Surrogate-model predictions (not simulated directly):

ML-r2SCAN meta-GGA run on Zr10Mn2Ru3 (P63/mmc, #194) finished: ρ_0 × λ = 31.0 ×10⁻¹⁶ Ω m²
ML-r2SCAN+U run on Ra3Ce3Ni2I4Cl15 (R3m) finished: separation between the lowest conduction band and the next one of the same spin = 0.02 eV
ML-r2SCAN shifted to the HSE06 gap run on PbAl2S4 (Cccm, #66) finished: refractive index along the c axis at 589 nm = 2.58
ML-r2SCAN meta-GGA run on B2AsP3 (Immm, #71) finished: crystal binding energy relative to isolated atoms = 4.36 eV per atom
ML-r2SCAN meta-GGA run on Sr2CuO2Cl (R-3m, #166) finished: vibrational contribution to the free energy at 298 K = -7 meV/atom
ML-r2SCAN meta-GGA run on Pt2IrSn4 (C2/m) finished: real part of the dielectric function at 633 nm = 1.3
ML-r2SCAN meta-GGA run on Ta4V3Ir2C7 (C2/m) finished: imaginary part of the dielectric constant due to interband transitions at 1.5 eV = 30.1
ML-r2SCAN meta-GGA run on ScLa3Ir4 (C2221, #20) finished: N(E_F) = 0.362 per eV per atom
ML-r2SCAN+U run on TiMnSi6O15 (R-3, #148) finished: in-plane electron effective mass m*_ab = 36 m0
ML-r2SCAN meta-GGA run on Fe3InAu5 (P6/mmm, #191) finished: imaginary part of the dielectric constant due to interband transitions at 3 eV = 10.7
ML-r2SCAN meta-GGA run on CaPt3Mg5 (Cmcm, #63) finished: predicted fundamental gap including spin–orbit effects = 0.00 eV
ML-r2SCAN and HSE06 run on NaCo(IO3)3 (P-1, #2) finished: refractive index = 1.88
ML-r2SCAN+rVV10 run on Cs2MoS4 (Pnma, #62) finished: m_h* (DOS) = 3.51 m0
ML-r2SCAN meta-GGA run on Y2Ag2Co3 (C2/m) finished: R at λ = 650 nm = 55.9 %
ML-r2SCAN meta-GGA run on Zr2Nb2Rh (I4/mmm, #139) finished: ρ_0 × λ = 10.1 ×10⁻¹⁶ Ω m²
ML-r2SCAN meta-GGA run on Ca3Al4Si6 (P-3m1) finished: volumetric mass density = 2.41 g/cc